1. Ti2In5 deposited on AlN(0001): ML-r2SCAN with HSE06 band edges (remark: this method failed a lab check) electron Schottky barrier 2.46 eV